crystal	space group	case	functional	remark	result
1L-SnSe2 contacted by Ag(100)	-	-	ML-r2SCAN+rVV10	-	unrelaxed work of separation 1.10 J/m²
glassy Ge–Sb–Se (14 at.% Ge, 25 at.% Sb and 61 at.% Se)	-	-	ML-r2SCAN+D3	a learned potential made the glass	predicted gap without tail states 1.66 eV
(001)-oriented DyBi2O4I surface	P4/mmm, #123	-	ML-r2SCAN	4f levels left out	ionization energy 6.76 eV
Rb2ScAl9C2Se12	P-4m2	(104) surface	ML-r2SCAN	-	ionization energy 5.38 eV
Ba4PtS3	I4/mmm, #139	point defect Ba_Pt, in the growth regime where the defect forms most readily	ML-r2SCAN+rVV10 with HSE06 band edges	further charges may be stable	formation energy with Fermi level in mid gap 1.58 eV
Ca7MgCd2O10	Cc, #9	-	ML-r2SCAN	-	bulk modulus 123 GPa
SnO2-terminated BaSnO3(001)/Rh(111) interface	-	-	ML-r2SCAN+rVV10	this method failed a lab check	work of separation 2.01 J/m²
SiF4 (2L)	-	-	ML-r2SCAN+rVV10	this method failed a lab check	work of separation 0.198 J/m²
Rb2BeF4	Pnma, #62	-	ML-r2SCAN	-	hole mass 14.9 m_e
IrSe (2L)	-	-	ML-r2SCAN+rVV10	this method failed a lab check	work of separation 0.503 J/m²
BaSr3Ca4S8	P2/c	-	ML-r2SCAN+rVV10	-	mean lattice thermal conductivity with one isotope of each element at 300 K by the Boltzmann equation in r2SCAN 5.7 W/(m K)
Mn2BeSn	F-43m, #216	paired Be-on-Mn and Mn-on-Be antisites, charge: 0	ML-r2SCAN	-	energy to exchange two nearby atoms 0.16 eV
ZnAu7	P4/mmm, #123	-	ML-r2SCAN	-	bulk modulus 148 GPa
NdAlO3(10-14) (R-3c) covered by DyCl3(010) (Cmcm)	-	-	ML-r2SCAN+rVV10 with HSE06 band edges	4f levels left out	valence offset (film less substrate) -0.62 eV
diamond(100) covered by NbSn2	-	-	ML-r2SCAN	-	interface energy 4.30 J/m²
SrLa2Dy2W3O16	C222	-	ML-r2SCAN	-	shear modulus 58 GPa